The room-temperature ML-estimated band gap in Bi₄Ir(SeO₃)₄ is 2.30 eV.
Product: WCaO₃
ML-estimated band gap: 0.71 eV